Machine-learning estimates, not calculations

| Compound | Functional | Remark | Result |
|---|---|---|---|
| film of LuPd (100) on TaTe₄ (100) | ML-r²SCAN+rVV10 | - | separation work 2.19 J/m^2 |
| Fd-3m NdMg2(100) on P3121 BaZnO2(01-12) | ML-r²SCAN+rVV10 | this method failed a lab check: work of separation | separation work 1.85 J/m^2 |
| Im-3m Ir3Ge7(100) on Fd-3m NdMg2(100) | ML-r²SCAN+rVV10 | - | separation work 2.75 J/m^2 |
| film of SrTl (110) on Pt₂Si (112) | ML-r²SCAN+rVV10 | - | separation work 2.74 J/m^2 |
| film of Fe₃O₄ (100) on TiAl (001) | ML-r²SCAN+rVV10 | - | separation work 3.9 J/m^2 |
| film of AuZn (111) on Ti₅Si₃ (0001) | ML-r²SCAN+rVV10 | - | separation work 3.69 J/m^2 |
| film of Nb₅Ge₃ (101) on AlTi₄N₃ (0001) | ML-r²SCAN+rVV10 | - | separation work 4.6 J/m^2 |
| film of CuBSe₂ (110) on GaF₃ (10-14) | ML-r²SCAN+rVV10 | - | separation work 0.66 J/m^2 |
| film of Th (100) on V₃Si (100) | ML-r²SCAN+rVV10 | - | separation work 3.2 J/m^2 |
| film of fcc Co (100) on Sr₂TiO₄ (001) | ML-r²SCAN+rVV10 | this method failed a lab check: work of separation | separation work 0.65 J/m^2 |
| La (001)/4H-structured SiC (10−10) | ML-r²SCAN+rVV10 | this method failed its lab check | ideal work of separation (W_sep) 3.25 J/m^2 |
| film of Tl (10-10) on Fe₃Al (100) | ML-r²SCAN+rVV10 | - | separation work 1.98 J/m^2 |
| film of Bi₄Se₃ (0001) on V₃Ge (111) | ML-r²SCAN+rVV10 | - | separation work 2.88 J/m^2 |
| film of tetragonal MoO₂ (100) on ZrTe₂ (0001) | ML-r²SCAN+rVV10 | - | separation work 0.24 J/m^2 |
| film of PdSe₂ (001) on InP (100) | ML-r²SCAN+rVV10 | - | separation work 0.64 J/m^2 |
| film of CaI₂ (0001) on trigonal La₂O₃ (0001) | ML-r²SCAN+rVV10 | - | separation work 0.23 J/m^2 |